ML estimates (not first-principles results)

compound, symmetry, method, result
SnNbZrC, "P-3m1, #164", ML-r2SCAN meta-GGA, plasma frequency ωp 4.53 eV
AlMnTi2, "R-3m, #166", ML-r2SCAN meta-GGA, plasma frequency ωp 2.14 eV
Rh3AgNi5Nb, "P4/mmm, #123", ML-r2SCAN meta-GGA, plasma frequency ωp 3.95 eV
RuTi2S4, "C2/m, #12", ML-r2SCAN meta-GGA, plasma frequency ωp 2.66 eV
IrBa6Te2I3, "C2/m, #12", ML-r²SCAN+rVV10, plasma frequency ωp 1.04 eV
SnAlFe2, "Fm-3m, #225", "an ML model of the bands' velocities (r²SCAN, with PBEsol's spin-orbit correction)", ħω_p (r²SCAN) 3.49 eV
PdTl3Si3, "Imm2, #44", ML-r2SCAN meta-GGA, plasma frequency ωp 3.89 eV
Lu3Y12La8Ge3S13, "R-3m, #166", ML-r2SCAN meta-GGA, plasma frequency ωp 2.50 eV
TaNbSe4, "C2/m, #12", ML-r²SCAN+rVV10, plasma frequency ωp 3.67 eV
CaCo2Ge2, P4/nmm, ML-r2SCAN meta-GGA, plasma frequency ωp 2.94 eV
Rh2FeMg, "Fm-3m, #225", ML-r2SCAN meta-GGA, plasma frequency ωp 5.03 eV
Au2Co4Sr, "I4/mcm, #140", ML-r2SCAN meta-GGA, plasma frequency ωp 3.76 eV
NiIr4Ti5, "P4/mmm, #123", ML-r2SCAN meta-GGA, plasma frequency ωp 4.53 eV
Fe6TlP, C2, ML-r2SCAN meta-GGA, plasma frequency ωp 3.35 eV
NpPdEuO6, "P312, #149", ML-r2SCAN meta-GGA, plasma frequency ωp 0.54 eV
Mn4HgCu3O12, "Im-3, #204", ML-r²SCAN+U, plasma frequency ωp 1.71 eV